Calculated results with some random noise added

compound; system; functional; remark; +1/0 transition level relative to the CBM (downward) [eV]
m-HfO2; complex of a single Ba atom replacing Hf and Ca occupying one Hf site at nearest-neighbour separation; approximate HSE06; "the host may rearrange around Ba_Hf–Ca_Hf(+1); a lower state of Ba_Hf–Ca_Hf(+1) may be missing; the host may rearrange around Ba_Hf–Ca_Hf(0)"; 5.1